{"compound": "monoclinic Lu5S5Sb", "space_group": "C2/m", "method": "ML-r2SCAN", "plasma energy [eV]": 3.62}
{"compound": "SrHfO3/LaAlxSc1−xO3 (x = 0.5) on YScO3(001)", "method": "an ML model of a dielectric-dependent hybrid + spin-orbit coupling", "remark": "this method failed a lab check", "conduction band offset (LaAl0.5Sc0.5O3 relative to SrHfO3) [eV]": 0.46}
{"compound": "rhombohedral CsS2Y", "space_group": "R-3m", "method": "ML-r2SCAN+rVV10", "me* [m_0]": 0.49}
{"compound": "MgF2(101) (rutile structure) covered by Pd(001)", "method": "ML-r2SCAN+rVV10 with HSE06 band edges", "φBn [eV]": 3.79}
{"compound": "RuC on a-ZrO2", "method": "ML-r2SCAN", "remark": "a learned potential made the glass; this method failed a lab check", "effective work function [eV]": 4.30}
{"compound": "a-Zr–Hf–Lu–O–N (15.3 at.% Zr, 11.2 at.% Hf, 10.8 at.% Lu, 50.2 at.% O and 12.6 at.% N)", "method": "ML-r2SCAN+rVV10", "remark": "a learned potential made the glass", "formation energy E_f [eV per atom]": -3.29}
{"compound": "Na(100) (Im-3m)/K2Te(111) (Fm-3m) stack", "method": "ML-r2SCAN+rVV10", "remark": "this method failed a lab check", "ideal work of separation (W_sep) [J/m2]": 0.15}
{"compound": "laurionite-type BaClHO", "method": "ML-r2SCAN and r2SCAN+rVV10", "static εr": 8.4}
{"compound": "a-TiGeSi (atomic ratio Ti:Ge:Si = 43:12:45)", "method": "ML-r2SCAN+rVV10", "remark": "a learned potential made the glass", "Young's modulus E [GPa]": 142}
{"compound": "triclinic CdHK2S4Sb", "space_group": "P-1", "system": "(001) slab, from the bulk band edges", "method": "ML-HSE06", "valence band maximum below the vacuum level [eV]": 5.40}
{"compound": "a-SiAsSbS (atomic ratio Si:As:Sb:S = 8:12:5:75)", "method": "an ML model of a learned potential", "density (d) [g/cm3]": 2.42}
{"compound": "amorphous SiO2/HfO2 with a mixed-oxide dipole layer (75% Rb, 25% Tl)", "method": "ML-r2SCAN", "remark": "a learned potential made the glass; this method failed a lab check; the HfO2 is largely crystalline", "threshold voltage shift [V]": -1.891}
{"compound": "tetragonal InSn", "space_group": "P4/mmm", "system": "(212) slab", "method": "ML-r2SCAN+rVV10", "WF [eV]": 4.11}
{"compound": "tetragonal LaO2Sr", "space_group": "I41/amd", "method": "ML-r2SCAN", "shear modulus [GPa]": 63}
{"compound": "Li dissolved in Ag at 450 K", "method": "ML-r2SCAN", "ΔG_seg at grain boundaries [eV]": -0.09}
{"compound": "Sc2Pt/Cd2SeTe(001) metal-semiconductor junction", "method": "ML-r2SCAN", "energy per unit interface area [J/m2]": -0.74}
{"compound": "SrZrO3/LaxY1−xScO3 (x = 0.5) on LaIn0.25Y0.75O3(001)", "method": "an ML model of a dielectric-dependent hybrid + spin-orbit coupling", "remark": "this method failed a lab check", "valence band offset (SrZrO3 relative to La0.5Y0.5ScO3) [eV]": -0.52}
{"compound": "trigonal BF4Li", "space_group": "P3121", "method": "ML-r2SCAN", "remark": "without LO-TO splitting", "top zone-centre optical mode [cm^-1]": 1134}
{"compound": "a-AsSeS (atomic ratio As:Se:S = 15:32:53)", "method": "an ML model of a learned potential", "density (d) [g/cm3]": 3.03}
{"compound": "Ga3Tl5O12", "space_group": "Ia-3d", "method": "ML-r2SCAN, averaged at 300 K, over all directions", "⟨mh*⟩ [m_0]": 5.1}
{"compound": "tetragonal AgAl3As3S2Zr", "space_group": "P-4m2", "method": "ML-r2SCANh", "ΔHf [eV per atom]": -0.83}
{"compound": "hexagonal InPtZn2", "space_group": "P63/mmc", "method": "ML-r2SCAN", "K0 [GPa]": 117}
{"compound": "orthorhombic O2Rb2Zn", "space_group": "Ibam", "system": "(010) slab", "method": "ML-r2SCAN+rVV10", "valence band maximum below the vacuum level [eV]": 2.35}
{"compound": "monoclinic Al9Sb7Se7Te3Zn7", "space_group": "Cm", "system": "(10-1) slab", "method": "ML-RPBE", "H adsorption energy (RPBE) [eV]": 0.36}
{"compound": "La2MoS6", "space_group": "P-3", "system": "(0001) surface", "method": "ML-r2SCAN", "surface formation energy [J/m2]": 0.27}
{"compound": "tetragonal Cs4CuGaTe4", "space_group": "I-4", "method": "ML-r2SCAN+rVV10", "K0 [GPa]": 17.1}
{"compound": "omega-phase Ti", "system": "Al as a dilute alloying solute", "method": "ML-r2SCAN", "enthalpy of solution from the pure element [eV]": -0.91}
{"compound": "tetragonal Cu6In6Sr", "space_group": "I4/mmm", "system": "(111) slab", "method": "ML-PBEsol", "surface formation energy [J/m2]": 0.89}
{"compound": "tetragonal CuOSeSn", "space_group": "I-42m", "method": "ML-r2SCAN+rVV10", "plasma energy [eV]": 3.12}
{"compound": "cubic Al2MnTe4", "space_group": "Fd-3m", "system": "at 300 K", "method": "ML-r2SCAN", "lattice thermal conductivity κl in the absence of isotopic disorder [W/m-K]": 4.2}
{"compound": "YN(100) (Fm-3m)/As2Te3(001) (C2/m) stack", "method": "ML-r2SCAN+rVV10", "remark": "this method failed a lab check", "ideal work of separation (W_sep) [J/m2]": 0.76}
{"compound": "Ca2Mg3RhP4", "space_group": "P-4m2", "method": "ML-r2SCAN", "predicted energy band gap [eV]": 0.00}